Machine-learning estimates, not calculations

Calculations on RbBr(100) covered by YMg(100) with estimated r2SCAN+rVV10 (remark: this method failed a lab check: work of separation) yield a W_sep of 0.32 J m⁻².
With estimated r2SCAN+rVV10, we obtain for In(101) on Ca-ended CaTiO3(010) (orthorhombic perovskite structure) (remark: this method failed a lab check: a work of adhesion's change between two substrates) a W_sep of 0.56 J m⁻².
With estimated r2SCAN+rVV10, we obtain for Li(111) covered by Cr(111) a W_sep of 1.98 J m⁻².
With estimated r2SCAN+rVV10, we obtain for Rb2S(111) covered by Cu(110) (remark: this method failed a lab check: work of separation) a W_sep of 0.5 J m⁻².
Calculations on KBr(100) covered by Au(100) with estimated r2SCAN+rVV10 (remark: this method failed a lab check: work of separation) yield a W_sep of 0.43 J m⁻².
With estimated r2SCAN+rVV10, we obtain for PdSi(111) covered by V3Ge(110) a W_sep of 4.69 J m⁻².
Calculations on Pm-3m ScPd3(100) on Pnma Ir2Si(001) with estimated r2SCAN+rVV10 yield a W_sep of 3.92 J m⁻².
Calculations on Y2BiO2(001) covered by WB(001) with estimated r2SCAN+rVV10 yield a W_sep of 3.03 J m⁻².
Calculations on ErSb(100) covered by Hf3AlN(001) with estimated r2SCAN+rVV10 yield a W_sep of 1.99 J m⁻².
With estimated r2SCAN+rVV10, we obtain for CoSi(110) covered by Nb5Si3(110) a W_sep of 3.84 J m⁻².
Calculations on Ag(111) covered by IrGe4(0001) with estimated r2SCAN+rVV10 yield a W_sep of 1.84 J m⁻².
Calculations on Ba3W2O9(01-12) covered by ScNbO4(110) with estimated r2SCAN+rVV10 yield a W_sep of 0.84 J m⁻².
With estimated r2SCAN+rVV10, we obtain for Co2Si(001) covered by YPt3(110) a W_sep of 4.06 J m⁻².
Calculations on NbSi2(10-10) covered by FePt(101) with estimated r2SCAN+rVV10 yield a W_sep of 3.63 J m⁻².
With estimated r2SCAN+rVV10, we obtain for Bi2Ir2O7(110) covered by Ti5Si3(10-10) a W_sep of 5.56 J m⁻².
With estimated r2SCAN+rVV10, we obtain for P-6m2 NbN(10-11) on Fm-3m ThO2(111) (remark: this method failed a lab check: work of separation) a W_sep of 1.8 J m⁻².